Learned estimates of DFT results for materials that may not exist (not simulated directly)

When amorphous Al0.55Si0.31Ta0.14O1.11N0.45 is calculated with ML-DFT-r2SCAN (remark: a learned potential made the glass), the predicted band gap Eg including band-tail states is 2.92 eV. We ran ML-r2SCAN+rVV10 with HSE06 band edges on the MgAl2O4 (001) (spinel type)–Bi (0001) interface and found that its n-type Schottky barrier is 3.47 eV. When the O_i defect in CaH4As2O8 (space group P-1) (in the growth that favours it most) is calculated with ML-r2SCAN with HSE06 band edges (remark: further charges may be stable), the formation energy ΔEf with the Fermi level at the center of the bandgap is 2.41 eV. When the (10-10) facet of Hf5Ge3C (space group P31m) is calculated with ML-DFT-r2SCAN, the work function φ is 4.50 eV. When amorphous Al25Se32Te43 is calculated with ML-r2SCAN+rVV10 (remark: a learned potential made the glass), the Young modulus is 22.9 GPa. We ran ML-DFT-r2SCAN on TaRhPd (space group I4mm) and found that its plasma energy is 4.01 eV. We ran ML-r2SCAN on a learned potential's paths on diffusion of interstitial niobium in Nb (path: the easiest) and found that its migration energy is 0.01 eV. When Ca3Mg5F16 (space group P2/c) (at 300 K) is calculated with ML-DFT-r2SCAN, the κ_lat without phonon-isotope scattering is 3.09 W/mK. We ran ML-r2SCAN+rVV10 on PaMo2Se6 (space group R3) and found that its predicted E_gap is 0.18 eV. We ran ML-DFT-r2SCAN on LaRh6Ge3Si (space group P63/mmc) and found that its G is 86 GPa. We ran ML-DFT-r2SCAN on PdSb2 (space group Pa-3) and found that its predicted E_gap is 0.00 eV. When a CaAu5/InGaAs2 (001) Schottky contact is calculated with ML-DFT-r2SCAN, the interface energy per unit area is 0.17 J/m2. When BiGaO3/KTaO3 on LSAT(001) is calculated with an ML model of a dielectric-dependent hybrid + spin-orbit coupling (remark: this method failed a lab check), the Ec(KTaO3) - Ec(BiGaO3) is -0.43 eV. When the SiO2/crystalline MoWN2 interface is calculated with ML-DFT-r2SCAN (remark: a learned potential made the glass; this method failed a lab check), the effective gate work function φm,eff is 4.44 eV. We ran ML-r2SCAN with hybrid band edges on the GaP/Ta0.7La0.3O2.2 interface (remark: a learned potential made the glass; this method failed a lab check) and found that its Ec(Ta0.7La0.3O2.2) - Ec(GaP) is 1.01 eV. We ran ML-DFT-r2SCAN on Ra24CoW7O48 (space group P-1) and found that its incompressibility is 84 GPa. We ran an ML model of the study of adsorption in HSE06 (starting from r2SCAN's structures) on the (001) surface of Mg6ZrAl3Ag (space group Pm) and found that its H adsorption energy (HSE06) is -0.25 eV. When Ba4Sc3PO6F10 (space group P-1) is calculated with ML-DFT-r2SCAN, the predicted E_gap is 5.01 eV. When the MoC (10−10) (tungsten carbide type)–Ag (001) interface is calculated with ML-r2SCAN+rVV10 (remark: this method failed a lab check), the ideal work of separation is 2.39 J/m2. When HgTaV2O6 (space group R3) is calculated with ML-r2SCAN+U, the predicted E_gap is 0.27 eV. We ran ML-r2SCAN with HSE06's shift on amorphous Ga78Pb22 oxide (remark: a learned potential made the glass; this method failed a lab check) and found that its predicted optical gap E_opt from Tauc extrapolation is 3.41 eV. We ran ML-DFT-r2SCAN on the (1 0 0) facet of Tl2Si2O7 (space group C2/m) (from the bulk band edges) and found that its valence band maximum below the vacuum level is 7.65 eV. We ran an ML model of a dielectric-dependent hybrid + spin-orbit coupling on SrSn0.5Ti0.5O3/BaZr0.5Ti0.5O3 on PrScO3(001) (remark: this method failed a lab check) and found that its Ev(SrSn0.5Ti0.5O3) - Ev(BaZr0.5Ti0.5O3) is -0.18 eV. We ran ML-r2SCAN+rVV10 on bilayer TaRuTe4 (remark: this method failed a lab check) and found that its W_sep is 0.365 J/m2. When Cd and Ga on each other's sites in Ca2CdGa3Al4 (space group P-4m2) (charge: 0) is calculated with ML-DFT-r2SCAN, the formation energy of a pair of neighbouring anti-site defects is 0.04 eV. When amorphous As61Se31S8 is calculated with ML-r2SCAN+D3 (remark: a learned potential made the glass), the form. energy is 0.04 eV per atom. We ran ML-DFT-r2SCAN on LaVO4 (space group Cmc21) (remark: without LO-TO splitting) and found that its maximum zone-center phonon frequency (no LO-TO splitting) is 861 cm-1. We ran ML-DFT-r2SCAN on LuCd6Pu4GaO12 (space group P-31m) and found that its G is 30.6 GPa. When Cd3AlO6 (space group P3m1) is calculated with ML-DFT-r2SCAN, the E_f is -1.39 eV per atom. When a dilute Ag impurity in W is calculated with ML-DFT-r2SCAN, the solution enthalpy referenced to the pure solute element is 2.68 eV. We ran ML-DFT-r2SCAN on amorphous Si45Th36Sr19 oxynitride with 34% N (remark: a learned potential made the glass) and found that its form. energy is -2.51 eV per atom. We ran ML-r2SCAN+rVV10 on the rhombohedral InF3 (11-20)/trigonal CaMg2As2 (0001) interface (remark: this method failed a lab check) and found that its ideal work of separation is 1.42 J/m2.